Machine-learning estimates for real and hypothetical materials (not simulated directly):

L-Mg2NF (001)/cubic InSb (110)
functional: ML-r2SCAN+rVV10
remark: this method failed a lab check
separation work: 0.4 J/m2

cubic CsF (110)/tetragonal Bi2O2Te (101)
functional: ML-r2SCAN+rVV10
remark: this method failed a lab check
separation work: 0.5 J/m2

tetragonal Cu2CdGeSe4 (001)/tetragonal Ba4Sb2O (001)
functional: ML-r2SCAN+rVV10
remark: this method failed a lab check
separation work: 0.8 J/m2

tetragonal SrHBr (001)/monoclinic Hf2Te (001)
functional: ML-r2SCAN+rVV10
remark: this method failed a lab check
separation work: 0.3 J/m2